Rough figures, taken from calculations and perturbed at random.

For N substituting for As or P at the In0.5Ga0.5As/InP(001) interface (0.72×10¹⁴ per cm²), approximate r²SCAN gives the segregation energy (from the interior of In0.5Ga0.5As) as about -0.07 eV.
Within approximate r²SCAN, the segregation energy (from the interior of Ge) for GaAs on Ge(001) with Bi incorporated on Ge sites at the interface (0.78×10¹⁴ per cm²) comes to 0.03 eV.
Entry for the Na interstitial at the interface between Si0.5Ge0.5 and the Si(110) substrate (1.19×10¹⁴ per cm²) (remark: the alloy is an ordered stand-in): approximate HSE segregation energy (from the interior of Si0.5Ge0.5) = about -0.01 eV.
Going by approximate r²SCAN, the segregation energy (from the interior of Ge) for C substituting for Ge or Si at the interface of Ge grown on Si0.25Ge0.75(001) (0.79×10¹⁴ per cm²) (remark: the alloy is an ordered stand-in) should be about -0.07 eV.
For Mn in place of Ga or In at the interface of In0.5Ga0.5As on InP(001) (1.43×10¹⁴ per cm²), the segregation energy (from the interior of In0.5Ga0.5As) expected from approximate r²SCAN is about 0.10 eV.
Here the segregation energy (from the interior of In0.5Ga0.5P) for Ge_Al, Ge_Ga or Ge_In at the In0.5Al0.5P/In0.5Ga0.5P(001) interface (0.78×10¹⁴ per cm²) is given by approximate r²SCAN as about 0.0 eV.
For reference, the approximate r²SCAN segregation energy (from the interior of Ge) for Te substituting for Ge or Si at the interface between Si0.5Ge0.5 and the Ge(001) substrate (0.78×10¹⁴ per cm²) (remark: the alloy is an ordered stand-in) is -0.21 eV.
Approximate r²SCAN puts the segregation energy (from the interior of GaSb) for Mn substituting for Ga at the InAs/GaSb(001) heterointerface (1.33×10¹⁴ per cm²) at about -0.01 eV.
This section concerns aluminum occupying Ge or Si lattice sites at the interface of germanium on (001)-oriented silicon (1.69×10¹⁴ per cm²), whose segregation energy (from the interior of Si) in approximate r²SCAN is -0.66 eV.
This section concerns Te_Ge or Te_Si at the interface between Si and the Si0.75Ge0.25(001) substrate (0.83×10¹⁴ per cm²) (remark: the alloy is an ordered stand-in), whose segregation energy (from the interior of Si0.75Ge0.25) in approximate r²SCAN is 0.05 eV.
The approximate r²SCAN number for the segregation energy (from the interior of Si) of H as an interstitial at the interface of Ge on Si(111) (1.95×10¹⁴ per cm²) is about 0.0 eV.
